ML estimates for possibly hypothetical materials:

According to ML-r²SCAN+rVV10 with HSE06 band edges, the Cd(0001)/1L SnS2 junction (remark: this method failed a lab check) has an electron barrier height of 0.12 eV.

According to ML-r²SCAN+rVV10 with HSE06 band edges, the Ti3C2Cl2/1L MoTe2 junction (remark: this method failed a lab check) has an electron barrier height of 0.88 eV.

At the ML-r²SCAN+rVV10 with HSE06 band edges level, the PdTe2/1L HfS2 junction (remark: this method failed a lab check) shows an electron barrier height of 0.29 eV.

At the ML-r²SCAN+rVV10 with HSE06 band edges level, the Sn(101)/1L GaS junction (remark: this method failed a lab check) shows an electron barrier height of 0.62 eV.

According to ML-r²SCAN+rVV10 with HSE06 band edges, the Sn(101)/1L MoSSe (S side down) junction (remark: this method failed a lab check) has an electron barrier height of 0.38 eV.

At the ML-r²SCAN+rVV10 with HSE06 band edges level, the W(110)/1L PtTe2 junction (remark: this method failed a lab check) shows an electron barrier height of 1.06 eV.

At the ML-r²SCAN+rVV10 with HSE06 band edges level, the TaN(110)/1L BiOBr junction (remark: this method failed a lab check) shows an electron barrier height of -0.52 eV.

According to ML-r²SCAN+rVV10 with HSE06 band edges, the Sn(101)/1L arsenene junction (remark: this method failed a lab check) has an electron barrier height of 0.70 eV.

At the ML-r²SCAN+rVV10 with HSE06 band edges level, the Sb(0001)/1L phosphorene junction (remark: this method failed a lab check) shows an electron barrier height of 0.54 eV.

At the ML-r²SCAN+rVV10 with HSE06 band edges level, the NbSe2/1L GaTe junction (remark: this method failed a lab check) shows an electron barrier height of 1.68 eV.

At the ML-r²SCAN+rVV10 with HSE06 band edges level, the Ir(111)/1L GeS junction (remark: this method failed a lab check) shows an electron barrier height of 1.02 eV.

According to ML-r²SCAN+rVV10 with HSE06 band edges, monolayer MoSi2N4 on PdBi2 (remark: this method failed a lab check) has an electron barrier height of 0.16 eV.